Surrogate-model predictions

Crystal  Space group  Case  Theory  Remark  Result
monoclinic ZrO2  -  N on O's site next to interstitial Li  estimated HSE06  -  pair binding energy (N_O(-1) + Li_i(+1) → N_O–Li_i(0)) 0.37 eV
wurtzite AlN  P63mc  Ti-on-Al substitution directly beside one W atom in place of a host Al atom  estimated HSE06  -  energy gain upon Ti_Al(+1) + W_Al(+3) → Ti_Al–W_Al(+4) -1.66 eV
ZnO  P63mc  mobile interstitial Ti carrying total charge +2, wurtzite  ML-estimated r2SCAN  -  migration energy 1.14 eV
cubic diamond (C)  -  magnesium substituting for carbon paired with an extra, interstitial fluorine atom  surrogate HSE06  shallow levels aren't counted  transition level above valence band (0/-1) 1.85 eV